These calculated values have been blurred a little, so none is exact

1. C in Fd-3m, interstitial H in the first coordination shell of N occupying one C site: approximate HSE06 equilibrium binding energy at the valence band's top -0.29 eV
2. β-Ga2O3, complex of the V_O defect and Ca occupying one Ga site at nearest-neighbour separation: approximate HSE06 binding energy (positive if they attract) (Ca_Ga(-1) + v_O(+2) → Ca_Ga–v_O(+1)) 0.96 eV
3. 3C-GaP, Te on P's site next to a vacancy of Ga: approximate HSE06 (remark: v_Ga can rearrange into a lower defect) complex binding energy for total charge -1 2.02 eV
4. rock-salt MgO, single B atom replacing Mg and Al on the Mg sublattice on neighbouring sites: approximate HSE06 (remark: Al_Mg–B_Mg(-1) has rearranged away from the named sites; Al_Mg–B_Mg can rearrange into a lower defect) energy of the +1/-1 transition above the valence band top 5.75 eV
5. monoclinic ZrO2 in P21/c, 1NN complex of the Ca-on-Zr substitution with Cl occupying one O site: approximate HSE06 binding energy (positive if they attract) (Fermi level at mid-gap) 0.65 eV
6. monoclinic HfO2, complex of Ti substituting for Hf and a H atom at an interstitial site: approximate HSE06 association energy for Ti_Hf(-1) + H_i(-1) → Ti_Hf–H_i(-2) -0.19 eV
7. β-Si3N4 in P63/m, Ge_Si-Mg_Si pair: approximate HSE06 (remark: the host may rearrange around Ge_Si–Mg_Si(+1)) binding energy (Fermi level at the valence band's top) 0.56 eV
8. α-Al2O3, Ge_Al substitution paired with a vacancy on the Al site: approximate HSE06 (remark: Ge_Al–v_Al(-4) may not be converged; Ge_Al–v_Al can rearrange into a lower defect; v_Al can rearrange into a lower defect) pair binding energy at total charge -4 -0.38 eV
9. 4H-SiC in P63mc, first-neighbour pair formed by one O atom in an interstitial position and the B_C substitutional defect: approximate HSE06 +2/+1 thermodynamic level (from VBM) -0.15 eV
10. ZrN, Si on the Zr site paired with a Zr vacancy, rock-salt: approximate r2SCAN (remark: The lowest form has the vacancy as far from the guest as the definition allows, so they may repel, and be kept together only by the definition) migration barrier (in all three dimensions) 2.74 eV
11. wurtzite GaN in P63mc, C_N-C_N pair: approximate HSE06 binding energy evaluated at the conduction band's bottom -0.68 eV
12. quartz (SiO2) in P3221, single Ge atom replacing Si directly beside a vacancy on the Si sublattice: approximate HSE06 (remark: Ge_Si–v_Si can rearrange into a lower defect) binding energy of the 0 complex 0.88 eV
13. HfZrO4 in Pc, La at a Zr site next to an O vacancy, an ordered alloy: approximate HSE06 reaction energy gain for La_Zr(-1) + v_O(+2) → La_Zr–v_O(+1) 1.14 eV
14. TiC in Fm-3m, Re on Ti moving with a neighbouring V_Ti, rock-salt: approximate r2SCAN (remark: The search reached its limit of time before it had tried every likely hop, so a lower path is likelier than usual; The C atoms round a vacancy of Ti can bond to each other in many ways, of which a search meets only some) migration enthalpy (in all three dimensions) 4.89 eV
15. 2H-MoS2 in P63/mmc, F_S substitutional defect adjacent to a single C atom replacing S: approximate HSE06 binding energy when E_F lies at the valence band's top 0.2 eV
16. BeO in P63mc, S interstitial in charge state -2, wurtzite: approximate r2SCAN diffusion barrier (in all three dimensions) 3.37 eV
17. AlN in P63mc, +3 state of mobile interstitial Cr, wurtzite, unpaired electrons: 3: approximate r2SCAN migration energy (within the (0 0 1) plane) 2.64 eV
18. hexagonal BN, Al on B's site next to Al on B's site: approximate HSE06 (remark: Al_B–Al_B(0) has rearranged away from the named sites) fixed-charge binding energy (q = 0) 0.12 eV
19. crystalline InGaZnO4, with Ga and Zn ordered in rows, nearest-neighbor pair of an In vacancy and W at an In site: approximate HSE06 +2/+1 charge-state transition energy above the VBM -0.32 eV
20. rutile GeO2 in P42/mnm, N in place of one O atom beside Ga substituting for Ge: approximate HSE06 (remark: Ga_Ge–N_O(+3) has rearranged away from the named sites) transition level above valence band (+3/-1) 1.53 eV
21. germanium, In-on-Ge substitution as a nearest neighbour of the N_Ge substitutional defect: approximate HSE06 binding energy (positive if they attract) (Fermi level at the conduction band's bottom) 0.32 eV
22. LaAlO3 in R-3c, 0 state of the Sn interstitial, rhombohedral: approximate HSE06 (remark: r2SCAN's barrier changed by -0.60 eV from the smaller supercell to the larger, so it may not be converged in the cell's size) rate-limiting migration barrier (in all three dimensions) 1.7 eV
23. diamond cubic Si, nearest-neighbor pair of a silicon interstitial and phosphorus on the silicon site: approximate HSE06 (remark: P_Si–Si_i(0) has rearranged away from the named sites) energy released by the reaction P_Si(+1) + Si_i(-1) → P_Si–Si_i(0) 1.3 eV
24. ZnSe in F-43m, N in interstitial configuration, q = 0, zinc-blende, unpaired electrons: 1: approximate r2SCAN kinetic barrier to long-range diffusion (in all three dimensions) 1.14 eV